These calculated values have been blurred a little, so none is exact

| crystal | symmetry | system | functional | remark | result |
|---|---|---|---|---|---|
| aluminum nitride | - | complex of silicon incorporated on the aluminum sublattice and germanium incorporated on the aluminum sublattice | approximate HSE06 | - | complex binding energy for E_F at the VBM (energy cost of separating the pair) -0.72 eV |
| α-Al2O3 | R-3c | C on O's site next to Ga on Al's site | approximate HSE06 | - | E_CBM - E(-2/-1) 3.17 eV |
| HfO2 | Pca21 | F on O's site next to Y on Hf's site | approximate HSE06 | - | complex binding energy for F_O^-1 + Y_Hf^-1 -> (F_O-Y_Hf)^-2 (energy cost of separating the pair) 0.72 eV |
| monoclinic ZrO2 | P21/c | Mg on Zr's site next to interstitial F | approximate HSE06 | Mg_Zr–F_i(-1) can rearrange into a lower defect; Mg_Zr–F_i can rearrange into a lower defect; the host may rearrange around F_i(0); F_i can rearrange into a lower defect | complex binding energy for neutral defects (energy cost of separating the pair) 0.49 eV |
| hafnon (hafnium silicate) | - | complex of a vacant hafnium site and titanium incorporated on the hafnium sublattice | approximate HSE06 | - | complex binding energy for Ti_Hf^0 + Va_Hf^-2 -> (Ti_Hf-Va_Hf)^-2 (energy cost of separating the pair) 1.06 eV |
| low quartz (silica) | - | complex of zirconium incorporated on the silicon sublattice and arsenic incorporated on the silicon sublattice | approximate HSE06 | - | complex binding energy for neutral defects (energy cost of separating the pair) 0.86 eV |
| In2O3 | Ia-3 | Sn migration by the interstitial mechanism, bixbyite, charge +4 | approximate r²SCAN | In r2SCAN a form with the displaced host atom further from the guest, or the host further rearranged, lies up to 0.9 eV below the lowest compact form; The r2SCAN search in 320 sites also met a path whose top is at only about 1.4 eV; The lowest form's or the saddle's largest moves, in the smaller cell and then in HSE06, add up to over 0.8 Å, so HSE06's value is less sure | migration barrier in all three dimensions 1.56 eV |
| 4H-silicon carbide | - | complex of interstitial carbon and a carbon-on-silicon antisite defect | approximate HSE06 | - | complex binding energy for C_Si^0 + C_i^0 -> (C_Si-C_i)^0 (energy cost of separating the pair) 3.63 eV |